# Approximate values from a learned model for possibly hypothetical materials

ML-r²SCAN run on Ba23SnMo8O48 [P1] finished: bulk modulus = 80 GPa
ML-r²SCAN+U run on C10H20MnO12 [P-1] finished: bulk modulus = 23.6 GPa
ML-HSE06+SOC run on In0.1875Ga0.8125N/In0.25Ga0.75N on GaN(0001) (remark: this method failed a lab check) finished: hole barrier from the first layer into the second = -0.05 eV
ML-r²SCAN with HSE06 band edges run on InAlP2(110) with a MgEr overlayer (remark: this method failed a lab check; 4f levels left out) finished: electron barrier = 0.87 eV
ML-HSE06+SOC run on AlGaP (Al fraction 0.8125)/In0.625Al0.3125Ga0.0625P heterojunction on a (001) GaAs substrate (remark: this method failed a lab check) finished: electron barrier from the first layer into the second = 0.49 eV
ML-r²SCAN+rVV10 run on amorphous BiBBaOx (Bi:B:Ba = 69:16:15) (remark: a learned potential made the glass) finished: Young's modulus = 36.9 GPa
ML-r²SCAN run on Ba3Ca12Pr8Y4 [P-42_1m, no. 113] finished: bulk modulus = 20.2 GPa
ML-r²SCAN+rVV10 run on Ti2Sc2O [P-3m1] finished: predicted band gap = 0.00 eV